Values estimated by a neural network for possibly hypothetical materials (not first-principles results).

Formula & Method & Remark & Density ρ [g cm⁻³] \\
\hline
amorphous Fe59Co26P12Si3 & ML-DFT (r2SCAN) & a learned potential made the glass & 7.54 \\
Mg$_{0.72}$La$_{0.28}$O$_x$ glass & ML-r2SCAN+rVV10 & a learned potential made the glass & 4.31 \\
amorphous Ge35La13Te36Se16 & ML-r2SCAN+rVV10 & a learned potential made the glass & 5.44 \\
Si$_{0.63}$Hf$_{0.28}$P$_{0.09}$O$_x$ glass & ML-r2SCAN+rVV10 & a learned potential made the glass & 3.88 \\
W$_{0.54}$Mg$_{0.46}$ glass & ML-DFT (r2SCAN) & a learned potential made the glass & 9.80 \\
Y$_{0.35}$Si$_{0.34}$B$_{0.31}$O$_x$ glass & ML-r2SCAN+rVV10 & a learned potential made the glass & 3.45 \\
Si$_{0.59}$Lu$_{0.41}$O$_x$ glass & ML-r2SCAN+rVV10 & a learned potential made the glass & 5.08 \\
indium zinc tin oxide glass (Zn/(In+Zn+Sn) = 0.39, Sn/(In+Zn+Sn) = 0.11) & ML-r2SCAN+rVV10 & a learned potential made the glass & 6.47 \\
Co$_{0.88}$B$_{0.07}$Fe$_{0.05}$ glass & ML-DFT (r2SCAN) & a learned potential made the glass & 8.65 \\
Ca$_{0.52}$Hf$_{0.29}$La$_{0.19}$O$_x$ glass & ML-r2SCAN+rVV10 & a learned potential made the glass & 5.61 \\
amorphous Si73Ni27 oxynitride with 7% N & ML-r2SCAN+rVV10 & a learned potential made the glass & 2.77 \\
silicon titanium oxynitride glass (Si$_{0.79}$Ti$_{0.21}$O$_{1.063}$N$_{0.624}$) & ML-r2SCAN+rVV10 & a learned potential made the glass & 2.87 \\
Si$_{0.41}$W$_{0.4}$Ga$_{0.19}$ glass & ML-r2SCAN+rVV10 & a learned potential made the glass & 10.77 \\
La$_{0.58}$Hf$_{0.22}$Sc$_{0.2}$O$_x$ glass & ML-r2SCAN+rVV10 & a learned potential made the glass & 6.57 \\
Nb$_{0.62}$Al$_{0.38}$O$_x$ glass & ML-r2SCAN+rVV10 & a learned potential made the glass & 4.04 \\
barium aluminum oxynitride glass (Ba$_{0.79}$Al$_{0.21}$O$_{0.076}$N$_{0.686}$) & ML-r2SCAN+rVV10 & a learned potential made the glass & 5.01 \\
Zr$_{0.56}$Pd$_{0.2}$N$_{0.16}$Sc$_{0.08}$ glass & ML-DFT (r2SCAN) & a learned potential made the glass & 7.05 \\
Ba$_{0.63}$Y$_{0.2}$Se$_{0.17}$ glass & ML-r2SCAN+rVV10 & a learned potential made the glass & 4.48 \\
Ca$_{0.75}$Ta$_{0.13}$Si$_{0.07}$Ni$_{0.05}$ glass & ML-DFT (r2SCAN) & a learned potential made the glass & 2.53 \\
amorphous Fe48N52 & ML-DFT (r2SCAN) & a learned potential made the glass & 5.63 \\
Cu$_{0.43}$Te$_{0.34}$Si$_{0.23}$ glass & ML-r2SCAN+rVV10 & a learned potential made the glass & 5.61 \\
Ge$_{0.48}$Te$_{0.32}$As$_{0.13}$Cu$_{0.07}$ glass & ML-r2SCAN+rVV10 & a learned potential made the glass & 5.45 \\
Zn$_{0.64}$Sn$_{0.32}$Hf$_{0.04}$O$_x$ glass & ML-r2SCAN+rVV10 & a learned potential made the glass & 6.28 \\
boron lanthanum oxynitride glass (B$_{0.51}$La$_{0.49}$O$_{0.6}$N$_{0.6}$) & ML-r2SCAN+rVV10 & a learned potential made the glass & 5.00 \\